Estimates for ideal, clean interfaces

Within ML-predicted r²SCAN+rVV10, CoCr2O4(100) on a ZnIn2Se4(001) substrate is found to have a work of separation of 1.32 J/m².
Within ML-predicted r²SCAN+rVV10, TiN(001) on B-ended MoB2(0001) (rhombohedral MoB2 structure) (remark: this method has passed no lab check, and failed one on pairs that react) is found to have a work of separation of 2.24 J/m².
Within ML-predicted r²SCAN+rVV10, hexagonal C(0001) on a hexagonal Si3N4(0001) substrate (remark: this method failed a lab check: work of separation) is found to have a work of separation of 0.35 J/m².
YRh2(100) on a LaOCl(001) substrate was studied in ML-predicted r²SCAN+rVV10 (remark: this method failed a lab check: work of separation), where its work of separation equals 0.67 J/m².
Within ML-predicted r²SCAN+rVV10, Im-3m Nb(111) on Fm-3m Pt(100) is found to have a work of separation of 6.29 J/m².
Cr3Si(110) on a Cu2SnS3(010) substrate was studied in ML-predicted r²SCAN+rVV10 (remark: this method failed a lab check: work of separation), where its work of separation equals 3.66 J/m².
Within ML-predicted r²SCAN+rVV10, NiB(111) on a PrMg(100) substrate is found to have a work of separation of 2.9 J/m².
P6/mmm TaB2(10-12) on F-43m ZnTe(110) was studied in ML-predicted r²SCAN+rVV10 (remark: this method failed a lab check: work of separation), where its work of separation equals 1.54 J/m².
Within ML-predicted r²SCAN+rVV10, cubic NbN(100) on a LaS(100) substrate is found to have a work of separation of 1.11 J/m².
Pnnm InS(010) on P21/m Bi2In4S9(001) was studied in ML-predicted r²SCAN+rVV10, where its work of separation equals 0.77 J/m².
Imm2 Cu2GeTe3(101) on Fm-3m Co2MnSn(111) was studied in ML-predicted r²SCAN+rVV10, where its work of separation equals 2.68 J/m².
Pnma Sr2Ge(001) on R-3m NaYS2(10-14) was studied in ML-predicted r²SCAN+rVV10, where its work of separation equals 0.83 J/m².
Within ML-predicted r²SCAN+rVV10, P6/mmm ThNi2(0001) on P21/m Nb2Se3(10-1) is found to have a work of separation of 1.93 J/m².
Within ML-predicted r²SCAN+rVV10, Pt2Ge(10-11) on a Bi2O2Te(101) substrate (remark: this method failed a lab check: work of separation) is found to have a work of separation of 1.21 J/m².
Ti3AlN(100) on a Cs2SnCl6(110) substrate was studied in ML-predicted r²SCAN+rVV10 (remark: this method failed a lab check: work of separation), where its work of separation equals 1.41 J/m².
Ti5Se4(100) on a ZnGa2O4(110) substrate was studied in ML-predicted r²SCAN+rVV10 (remark: this method failed a lab check: work of separation), where its work of separation equals 1.28 J/m².
P63/mmc Ru2B3(10-12) on Pm-3m LaMg(100) was studied in ML-predicted r²SCAN+rVV10, where its work of separation equals 3.56 J/m².
Ba2ZrO4(001) on a BaZnO2(01-12) substrate was studied in ML-predicted r²SCAN+rVV10, where its work of separation equals 0.76 J/m².
PtSb(10-10) on a RbAu(100) substrate was studied in ML-predicted r²SCAN+rVV10 (remark: this method failed a lab check: work of separation), where its work of separation equals 0.99 J/m².
Within ML-predicted r²SCAN+rVV10, Ti2AlC(0001) on a Pt2Ge3(100) substrate is found to have a work of separation of 4.16 J/m².
Within ML-predicted r²SCAN+rVV10, Pm-3m Mg3NF3(100) on P63/mmc InSe(0001) is found to have a work of separation of 0.29 J/m².
Within ML-predicted r²SCAN+rVV10, CaMg2Sb2(0001) on a ZrOS(100) substrate is found to have a work of separation of 1.6 J/m².
Within ML-predicted r²SCAN+rVV10, Fd-3m Si(100) on Fm-3m PbTe(110) is found to have a work of separation of 1.1 J/m².
P-6m2 WC(10-10) on Fddd TiSi2(010) was studied in ML-predicted r²SCAN+rVV10, where its work of separation equals 3.78 J/m².